Rough figures, taken from calculations and perturbed at random

Task: estimate the approximate HSE06 result for Cl on O's site next to N on O's site in monoclinic ZrO2.
Answer: Fermi-level-dependent binding energy at mid-gap 0.5 eV

Task: estimate the approximate HSE06 result for the V_Sc-H_i complex in bixbyite Sc2O3 (remark: the host may rearrange around v_Sc–H_i(+1)).
Answer: association energy for v_Sc(0) + H_i(+1) → v_Sc–H_i(+1) 1.27 eV

Task: estimate the approximate HSE06 result for the 1NN complex of the In vacancy with a single W atom replacing In in InGaZnO4 (P2/m) (an ordered alloy) (remark: W_In(+3) may not be converged).
Answer: fixed-charge binding energy (q = +1) 3.33 eV

Q: What does approximate HSE06 give for Ta on Sn's site next to Zn on Sn's site in rutile SnO2?
A: The binding energy (positive if they attract) (between neutral defects) is 2.99 eV.

Q: What does approximate HSE06 give for Sn on Si's site next to a vacancy of O in alpha-quartz SiO2?
A: The binding energy, neutral complex from neutral partners is 2.06 eV.

Q: What does approximate HSE06 give for the P_N-Be_i pair in wurtzite GaN?
A: The binding energy (positive if they attract) (P_N(0) + Be_i(+2) → P_N–Be_i(+2)) is 0.22 eV.

Task: estimate the approximate HSE06 result for a single N atom replacing O with an interstitial H atom as its nearest neighbour in theta-Al2O3 (C2/m).
Answer: stabilization energy of the pair in N_O(+1) + H_i(+1) → N_O–H_i(+2) -0.27 eV

Q: What does approximate HSE06 give for the nearest-neighbour pair of an extra C atom between lattice sites and one O atom in an interstitial position in silicon?
A: The binding energy of the pair in charge state 0 is 1.34 eV.

Task: estimate the approximate HSE06 result for the F_C-V_C pair in 4H-SiC.
Answer: fixed-charge binding energy for F_C(+1) + v_C(+1) → F_C–v_C(+2) 1.09 eV

Task: estimate the approximate HSE06 result for the Si_Hf substitutional defect and In occupying one Hf site on neighbouring sites in m-HfO2 (remark: the host may rearrange around In_Hf–Si_Hf(+2); the host may rearrange around In_Hf(+1)).
Answer: binding energy (positive if they attract) (In_Hf(+1) + Si_Hf(+1) → In_Hf–Si_Hf(+2)) 0.49 eV

Q: What does approximate HSE06 give for the 1NN complex of a single O atom replacing C with P at a site normally held by C in C (Fd-3m)?
A: The association energy for O_C(0) + P_C(+1) → O_C–P_C(+1) is 1.26 eV.

Task: estimate the approximate HSE06 result for a single Sr vacancy as a nearest neighbour of the V_O defect in tetragonal SrTiO3 (remark: sensitive to the host's soft mode; the perfect host can distort, which the reference lacks; the host may rearrange around v_Sr(0)).
Answer: neutral binding energy 5.58 eV

Task: estimate the approximate HSE06 result for a complex of F at an O site and F on the O site in HfSiO4 (I41/amd) (remark: some electrons of F_O–F_O(-4) may be the host's own; the host may rearrange around F_O(-1)).
Answer: stabilization energy of the pair in F_O(-1) + F_O(-1) + 2 e⁻ → F_O–F_O(-4) 0.32 eV

Q: What does approximate HSE06 give for Al on Si's site next to B on Si's site in beta-Si3N4?
A: The fixed-charge binding energy for Al_Si(-1) + B_Si(0) → Al_Si–B_Si(-1) is 0.32 eV.

Task: estimate the approximate HSE06 result for a V_N vacancy paired with interstitial hydrogen in orthorhombic Si2N2O (remark: v_N–H_i can rearrange into a lower defect; v_N(+3) can rearrange into a lower defect; v_N can rearrange into a lower defect).
Answer: binding energy for E_F pinned at the valence band's top -1.12 eV

Task: estimate the approximate HSE06 result for O at a site normally held by As with Si substituting for Al as its nearest neighbour in zinc-blende AlAs (F-43m).
Answer: binding energy evaluated at mid-gap 0.56 eV

Task: estimate the approximate HSE06 result for a nearest-neighbor pair of an extra, interstitial H atom and Nb replacing a W atom in bulk 2H-WS2.
Answer: binding energy (Fermi level at the conduction band's bottom) 0.01 eV

Q: What does approximate HSE06 give for the La_Zr-Mg_Hf complex in HfZrO4 (Pc) (an ordered alloy) (remark: the host may rearrange around La_Zr–Mg_Hf(+2); the host may rearrange around La_Zr(+1); the host may rearrange around Mg_Hf(+1); a lower state of Mg_Hf(+1) may be missing)?
A: The fixed-charge binding energy for La_Zr(+1) + Mg_Hf(+1) → La_Zr–Mg_Hf(+2) is 1.29 eV.

Task: estimate the approximate HSE06 result for a Ti_Ga substitution beside sulfur on the oxygen site in β-Ga2O3.
Answer: binding energy (attraction positive) for S_O(0) + Ti_Ga(0) → S_O–Ti_Ga(0) -0.36 eV

Task: estimate the approximate HSE06 result for a nearest-neighbor pair of an O vacancy and a vacancy on the O site in argutite (GeO2).
Answer: binding energy of the pair in charge state +2 2.51 eV

Q: What does approximate HSE06 give for S on P's site next to a vacancy of In in zinc-blende InP (F-43m) (remark: S_P–v_In can rearrange into a lower defect; v_In can rearrange into a lower defect)?
A: The binding energy of the pair in charge state -1 is 1.27 eV.

Q: What does approximate HSE06 give for the O_S-Re_Mo pair in bulk 2H-MoS2 (remark: the donor level of Re_Mo is probably too deep)?
A: The pair binding energy at total charge 0 is 0.11 eV.

Q: What does approximate HSE06 give for the H_i-H_i pair in bixbyite Y2O3?
A: The binding energy in the neutral charge state is 4.45 eV.

Task: estimate the approximate HSE06 result for the Se_As substitutional defect paired with Se occupying one As site at nearest-neighbour distance in zinc-blende GaAs.
Answer: binding energy of the neutral pair 0.17 eV